{"compound": "Bi3Ir7O29Sr6Zr2", "space_group": "P4/mmm", "method": "ML-r²SCAN", "interband ε2 (3 eV)": 2.6}
{"compound": "AlGaLaZn2", "space_group": "P4/nmm", "method": "ML-r²SCAN", "interband ε2 (3 eV)": 17}
{"compound": "AlGaPd2Zr12", "space_group": "P4/mmm", "method": "ML-r²SCAN", "interband ε2 (3 eV)": 13}
{"compound": "ScPd5Ir2", "space_group": "Pbam", "method": "ML-r²SCAN", "interband ε2 (3 eV)": 15}
{"compound": "NbRuV2", "space_group": "Ama2", "method": "ML-r²SCAN", "interband ε2 (3 eV)": 21}
{"compound": "AlHf5TaZn9", "space_group": "Amm2", "method": "ML-r²SCAN", "interband ε2 (3 eV)": 12}
{"compound": "Pt2Si3W", "space_group": "Pmc21", "method": "ML-r²SCAN", "interband ε2 (3 eV)": 16}
{"compound": "Pt2Te", "space_group": "C2/c", "method": "ML-r²SCAN", "interband ε2 (3 eV)": 13}
{"compound": "CoV4W5", "space_group": "P4/mmm", "method": "ML-r²SCAN", "interband ε2 (3 eV)": 21}
{"compound": "C3Cu6NPt2Ta12", "space_group": "P63/mmc", "method": "ML-r²SCAN", "interband ε2 (3 eV)": 16}
{"compound": "BaRu", "space_group": "R-3m", "method": "ML-r2SCAN+rVV10", "interband ε2 (3 eV)": 11}
{"compound": "Al3InNiPt4Au8", "space_group": "P-3m1", "method": "ML-r²SCAN", "interband ε2 (3 eV)": 10}